These calculated values have been blurred a little, so none is exact.

The predicted lowest energy found relative to the nearest pair (charge +4, 4.56 Å apart) for an oxygen divacancy (V$_\text{O}$–V$_\text{O}$) in rhombohedral LAO, using approximate DFT-r2SCAN, is about 0.15 eV.
Within the approximate DFT-r2SCAN approximation, the lowest energy found relative to the nearest pair (charge 0, 3.79 Å apart) for Cl on O's site next to Li on Zn's site in wurtzite ZnO (P63mc) takes the value 0.51 eV.
Within the approximate DFT-r2SCAN approximation, the lowest energy found relative to the nearest pair (charge 0, 4.53 Å apart) for F on O's site next to La on Hf's site in HfSiO4 (I41/amd) takes the value 0.01 eV.
The entry for the titanium-vacancy pair (Ti$_\text{Mo}$–V$_\text{S}$) in 2H-molybdenum disulphide records the approximate DFT-r2SCAN lowest energy found relative to the nearest pair (charge -2, 5.08 Å apart) as about 0.13 eV.
The lowest energy found relative to the nearest pair (charge +2, 3.53 Å apart) for the fluorine-germanium pair (F$_\text{O}$–Ge$_\text{Ga}$) in beta-gallium(III) oxide (C2/m), according to approximate DFT-r2SCAN, is -0.38 eV.
The approximate DFT-r2SCAN prediction for the lowest energy found relative to the nearest pair (charge 0, 4.94 Å apart) of the sodium-yttrium pair (Na$_\text{Sn}$–Y$_\text{Sn}$) in tetragonal tin monoxide is -0.06 eV.
Note that the approximate DFT-r2SCAN lowest energy found relative to the nearest pair (charge -2, 3.22 Å apart) for the calcium-nitrogen pair (Ca$_\text{Al}$–N$_\text{O}$) in corundum (aluminum oxide) is about -0.79 eV.
The lowest energy found relative to the nearest pair (charge 0, 3.23 Å apart) for the cadmium-oxygen pair (Cd$_\text{Ga}$–O$_\text{N}$) in hexagonal gallium nitride, according to approximate DFT-r2SCAN, is about 0.6 eV.
The short answer is that the approximate DFT-r2SCAN lowest energy found relative to the nearest pair (charge -2, 5.37 Å apart) for N on O's site next to N on O's site in rhombohedral LaAlO3 (R-3c) is 0.32 eV.
Q: What is the approximate DFT-r2SCAN lowest energy found relative to the nearest pair (charge -3, 4.54 Å apart) for the aluminum-magnesium pair (Al$_\text{Hf}$–Mg$_\text{Hf}$) in m-hafnia? A: 0.05 eV.
System: the yttrium-yttrium pair (Y$_\text{La}$–Y$_\text{La}$) in A-type lanthana; functional: approximate DFT-r2SCAN; lowest energy found relative to the nearest pair (charge 0, 5.51 Å apart): -0.12 eV.
The lowest energy found relative to the nearest pair (charge -4, 4.33 Å apart) obtained with approximate DFT-r2SCAN for the nitrogen-vacancy pair (N$_\text{O}$–V$_\text{Y}$) in cubic yttria (remark: N_O–v_Y(-4) may not be converged) is -0.84 eV.
